Task: estimate the ML-r²SCAN result for CaMnCuAs₂ (No. 119).
Answer: imaginary dielectric function ε_2 (interband only) at 1.5 eV 7.7

Task: estimate the ML-r²SCAN result for La₂Y₂Sc₂Be₄Zn₂Cr (No. 6).
Answer: imaginary dielectric function ε_2 (interband only) at 1.5 eV 24.7

Q: What does ML-r²SCAN give for CaLaNi (No. 189)?
A: The imaginary dielectric function ε_2 (interband only) at 1.5 eV is 21.6.

Task: estimate the ML-r²SCAN result for LaIr2Ag2 (I4/mmm).
Answer: imaginary dielectric function ε_2 (interband only) at 1.5 eV 24.9

Q: What does ML-r²SCAN give for AuGaS₂ (No. 156)?
A: The imaginary dielectric function ε_2 (interband only) at 1.5 eV is 2.27.

Q: What does ML-r²SCAN give for ZrScTa₄Ga₄ (No. 123)?
A: The imaginary dielectric function ε_2 (interband only) at 1.5 eV is 22.2.

Task: estimate the ML-r²SCAN result for NbTaCP (P-6m2).
Answer: imaginary dielectric function ε_2 (interband only) at 1.5 eV 24.5

Task: estimate the ML-r²SCAN result for Li₇Ag₁₄Te₉Se₃ (No. 147).
Answer: imaginary dielectric function ε_2 (interband only) at 1.5 eV 2.32